Learned estimates of DFT results for known or invented materials (not simulated directly)

CdSnAs in P-43m
functional: ML-r2SCAN+rVV10
E_f: 0.0 eV atom⁻¹

Li4Al3Ge3O12Cl sodalite
functional: ML-DFT (r2SCAN)
E_f: -2.5 eV atom⁻¹

CdAl4As3PTe in R3m
functional: ML-DFT (r2SCAN)
G-modulus: 36 GPa

Ga-Cd compound GaCd in Pmma, (101) facet
functional: ML-DFT (r2SCAN)
vacuum work function: 4.1 eV

amorphous lead aluminum phosphorus oxide (Al/(Pb+Al+P) = 0.17, P/(Pb+Al+P) = 0.11)
functional: ML-r2SCAN+rVV10
remark: a learned potential made the glass
density: 7.2 g/cc

R-3 SbI3(0001) on P63/mmc MoSe2(0001)
functional: ML-r2SCAN+rVV10 with HSE06 band edges
valence band lineup (film measured from the substrate): -0.9 eV

Ta3SeI4Cl3 in R3m
functional: ML-r2SCAN+rVV10
E_f: -1.0 eV atom⁻¹

barium indium gallium oxide (Ba2InGaO5) in P63/mmc, O vacancy (Va_O) diffusion, ion charge: -2, path: the easiest
functional: ML-HSE06 on a learned potential's paths
migration energy: 0.5 eV

Mg2Ga7Ag4Ir7Pt4 in Cm
functional: ML-DFT (r2SCAN)
predicted band gap: 0.0 eV

barium magnesium fluoride (Ba2Mg3F10) in C2/m, (10-1) facet
functional: ML-r2SCAN+rVV10
γ_surf: 0.8 J/m2

Zr3SiP(130) surface in Cmcm
functional: an ML model of the study of adsorption in HSE06+D4 (starting from r2SCAN's structures)
E_ads of OH (HSE06+D4): -2.6 eV

manganese titanium tungsten oxide (MnTiWO6) in P1
functional: ML-hybrid DFT (HSE06)
ε_∞: 5.0